Machine-learning estimates, not calculations

CsCl-type YbIn(111) covered by α-Ti3SiC2(0001) by ML-estimated r²SCAN+rVV10 -> work of separation 3.01 J/m²
cubic CdS(111)B covered by hexagonal LaGa2(0001) by ML-estimated r²SCAN+rVV10 (remark: this method failed a lab check: work of separation) -> work of separation 2.55 J/m²
tetragonal RbAlF4(001) covered by orthorhombic V2C(110) by ML-estimated r²SCAN+rVV10 (remark: this method failed a lab check: work of separation) -> work of separation 0.5 J/m²
cubic Co2MnSi(110) covered by rock-salt PaAs(100) by ML-estimated r²SCAN+rVV10 -> work of separation 2.95 J/m²
cubic K2PtCl6(111) covered by rhombohedral RbHoO2(0001) by ML-estimated r²SCAN+rVV10 -> work of separation 0.5 J/m²
tetragonal Cr5B3(101) covered by cubic LaCd(100) by ML-estimated r²SCAN+rVV10 -> work of separation 3.42 J/m²
rhombohedral RbTbS2(10-14) covered by CsCl-type NdCd(100) by ML-estimated r²SCAN+rVV10 (remark: this method failed a lab check: work of separation) -> work of separation 1.39 J/m²
chalcopyrite AgAlTe2(101) covered by tetragonal NbTe4(110) by ML-estimated r²SCAN+rVV10 (remark: this method failed a lab check: work of separation) -> work of separation 0.3 J/m²
rhombohedral CuInO2(11-20) covered by rhombohedral Bi3Se4(0001) by ML-estimated r²SCAN+rVV10 (remark: this method failed a lab check: work of separation) -> work of separation 0.53 J/m²
rhombohedral Al2O3(01-12) covered by rhombohedral KPrTe2(0001) by ML-estimated r²SCAN+rVV10 -> work of separation 0.37 J/m²
hexagonal Ta5N6(0001) covered by cubic YbHg(111) by ML-estimated r²SCAN+rVV10 -> work of separation 2.8 J/m²
La(001) on diamond-type C(001) by ML-estimated r²SCAN+rVV10 (remark: this method failed its lab check) -> work of separation 3 J/m²